ZnNi3Fe2 (No. 65); ML-r2SCAN meta-GGA; plasma frequency: 5.88 eV
LiTi3N2 (P63/mmc); ML-r2SCAN meta-GGA; plasma frequency: 2.96 eV
Ba2Cu (C2/m); ML-r²SCAN+rVV10; plasma frequency: 2.26 eV
MnPdZnAs (F-43m); ML-r2SCAN meta-GGA; plasma frequency: 4.51 eV
NiVMg4 (No. 2); ML-r2SCAN meta-GGA; plasma frequency: 2.78 eV
Fe4Ga13Zn3ZrMg3 (No. 216); ML-r2SCAN meta-GGA; plasma frequency: 2.23 eV
AlZr6As2 (No. 189); ML-r2SCAN meta-GGA; plasma frequency: 2.11 eV
RhSr3C4 (No. 12); ML-r2SCAN meta-GGA; plasma frequency: 2.34 eV
GaZr4Si (No. 97); ML-r2SCAN meta-GGA; plasma frequency: 3.44 eV
Zn3CuPd4La2 (No. 115); ML-r2SCAN meta-GGA; plasma frequency: 4.13 eV
PbFe3Ge2 (No. 191); ML-r2SCAN meta-GGA; plasma frequency: 2.39 eV
Ga4CuSrY2 (No. 38); ML-r2SCAN meta-GGA; plasma frequency: 3.01 eV
Ca6Mg5Sn (Cmmm); ML-r2SCAN meta-GGA; plasma frequency: 3.77 eV
Zn2Ni8As (No. 71); ML-r²SCAN, from the Fermi surface; directionally averaged Drude plasma energy: 3.52 eV
MgLa3Ba2 (No. 65); ML-r2SCAN meta-GGA; plasma frequency: 2.20 eV
Bi2MnTi4 (No. 140); ML-r2SCAN meta-GGA; plasma frequency: 1.65 eV